A fitted model's guesses for known or invented materials (not simulated directly):

Calculations on RhPt₂ (space group I4₁/amd) with ML-r²SCAN yield a resistivity ρ at 300 K of 10.8 μΩ cm.
Calculations on lithium fluoride (space group P6₃mc) (at 300 K) with ML-r²SCAN yield a phonon thermal conductivity of the isotopically pure crystal of 26.9 W/(m·K).